Task: estimate the ML-r²SCAN result for orthorhombic Au2NiSc3 (Cmmm).
Answer: modulus of rigidity (G) 39.2 GPa